Machine-learning estimates, not calculations

Formula	Functional	Remark	Result
Fe (110) coating on Sr-terminated cubic perovskite-structured SrMoO3 (001)	ML-r2SCAN+rVV10	this method has passed no lab check, and failed one on pairs that react	work of separation (WoS) 1.39 J m-2
CsGeI3 (11-20) with a ScAlN2 (010) [wurtzite (10-10)] overlayer	ML-r2SCAN+rVV10	-	work of interfacial separation 1.36 J m-2